Approximate values from a learned model for known or invented materials (not calculations):

We ran ML-r2SCAN+rVV10 with HSE06 band edges on the cubic RuSi(110)/rhombohedral NaNO3(10-14) heterojunction and found that its VBO (RuSi relative to NaNO3) is 3.9 eV. When F-43m AlP(110) on P21/c LaVO4(010), fit 2 is calculated with ML-r2SCAN+rVV10 with HSE06 band edges, the VBO (AlP relative to LaVO4) is 3.3 eV.